Machine-learning estimates for possibly hypothetical materials (not simulated directly).

When amorphous germanium-arsenic-tellurium (29 at.% Ge, 54 at.% As and 17 at.% Te) is calculated with ML-DFT (r2SCAN) (remark: a learned potential made the glass), the static dielectric constant ε0 is 21.

We ran ML-DFT (r2SCAN) on amorphous Y30.8Te7.7O61.5 (remark: a learned potential made the glass) and found that its static dielectric constant ε0 is 18.